{"formula": "chalcanthite (CuSO4·5H2O)", "xc": "ML-r2SCAN+U", "specific heat at constant volume at 298 K [J/g·K]": 1.0}
{"formula": "Cs2B6H6", "sg": "Fm-3m", "xc": "ML-DFT-r2SCAN", "specific heat at constant volume at 298 K [J/g·K]": 0.49}